Estimated by a model fitted to DFT

crystal, space group, case, method, remark, result
zinc-blende AlAs, F-43m, Hf replacing an Al atom next to a P_Al substitution, surrogate HSE06, shallow levels aren't counted, ε(+1/0) measured down from the conduction band edge 0.25 eV
polar orthorhombic HfO2, -, nearest-neighbor pair of tungsten substituting for hafnium and strontium replacing a hafnium atom, ML-predicted HSE06, -, defect-pair binding energy for Sr_Hf(-2) + W_Hf(0) → Sr_Hf–W_Hf(-2) 0.16 eV
rock-salt MgO, -, Y substituting for Mg paired with a Mg interstitial, ML-HSE06, -, binding energy (positive if they attract) (Y_Mg(0) + Mg_i(0) + e⁻ → Y_Mg–Mg_i(-1)) 1.05 eV
wurtzite AlN, P63mc, one Cr atom in an interstitial position immediately neighbouring In on the Al sublattice, ML-HSE06, -, binding energy with the Fermi level at mid-gap 0.09 eV
4H-SiC, -, interstitial Co directly beside one H atom in an interstitial position, surrogate HSE06, -, charge-neutral pair binding energy 2.56 eV
α-Al2O3, -, Li_Al substitution next to an Al vacancy, ML-predicted HSE06, -, binding energy associated with Li_Al(0) + v_Al(+1) → Li_Al–v_Al(+1) 1.42 eV
HfZrO4, Pc, "Ga_Zr-Ge_Hf pair, an ordered alloy", surrogate HSE06, -, charge-neutral pair binding energy 0.37 eV
wurtzite BeO, P63mc, V_Be defect directly beside Ca occupying one Be site, estimated HSE06, -, binding energy (positive if they attract) (Ca_Be(0) + v_Be(0) → Ca_Be–v_Be(0)) 1.73 eV
rutile SnO2, -, nearest-neighbour pair of the Sc_Sn substitutional defect and the Nb_Sn substitutional defect, estimated HSE06, -, fixed-charge binding energy (q = +1) 0.41 eV
Y3Al5O12, Ia-3d, "migration of interstitial Hf, garnet, charge +2", estimated r2SCAN, -, migration barrier 1.21 eV
orthorhombic Si2N2O, -, Ga on O's site next to S on O's site, estimated HSE06, shallow levels aren't counted, ε(+2/+1) − E_V 1.09 eV
monoclinic ZrO2, P21/c, F at an interstitial site as a nearest neighbour of the Cr interstitial, ML-HSE06, -, fixed-charge binding energy for Cr_i(0) + F_i(-1) → Cr_i–F_i(-1) 0.29 eV
hexagonal BN, -, Mg on B's site next to P on B's site, surrogate HSE06, -, binding energy when E_F lies at the valence band's top 0.13 eV
ZrSiO4, -, "Ca on interstitial sites carrying total charge +2, zircon-type", surrogate HSE06, -, migration barrier 0.32 eV
zincblende BAs, -, "interstitial vanadium diffusion, net charge 0", ML-predicted DFT (r2SCAN), -, migration barrier 2.51 eV
antiferrodistortive SrTiO3, -, Al on Ti's site next to Zr on Sr's site, estimated HSE06, shallow levels aren't counted, ε(+1/0) referenced to the valence band edge 3.26 eV